Learned estimates of DFT results for possibly hypothetical materials:

Formula & Symmetry & Case & Functional & Remark & Result \\
\hline
BrDyS & #59 & T = 300 K & ML-r²SCAN+rVV10 & - & κL (isotopically pure) 3.4 W/m-K \\
B2BaIrRu & #119 & - & ML-r²SCAN & - & bulk elastic modulus 95 GPa \\
RhZn on an a-ZrO2 substrate, with 2 interfacial O atoms per nm² & - & - & ML-r²SCAN & a learned potential made the glass; this method failed a lab check & eWF 4.63 eV \\
CuPd5Sc2 (101) & #55 & - & an ML model of the study of adsorption in HSE06+D4 (starting from r²SCAN's structures) & - & ΔE_ads of H (HSE06-D4) -0.86 eV \\
CoF6Mg & #137 & - & ML-r²SCAN, quasi-harmonic to first order & - & mean linear thermal expansion coefficient at 300 K from r2SCAN 19.3 ×10⁻⁶ K⁻¹ \\
CuLiLu2Se4 & #10 & - & ML-HSE & - & predicted E_gap 1.96 eV \\
Co(0001)/1L-WSSe (Se side down) & - & - & ML-r²SCAN+rVV10 & - & work of adhesion W_adh for rigid separation 0.94 J/m² \\
Rh2Sn & #62 & - & ML-r²SCAN & - & formation energy -0.38 eV per atom \\
kotoite (trimagnesium diborate) & - & - & ML-r²SCAN & without LO-TO splitting & highest optical phonon frequency at Γ 1335 cm^-1 \\
Ta3Ir on an a-Al2O3 substrate & - & - & ML-r²SCAN & a learned potential made the glass; this method failed a lab check & eWF 3.94 eV \\
Er2AgH2C5N3 & #33 & - & ML-HSE & 4f levels left out & predicted E_gap 3.00 eV \\
C9Si & #58 & C vacancy migration, path: the easiest & ML-r²SCAN on a learned potential's paths & - & migration energy barrier 1.39 eV \\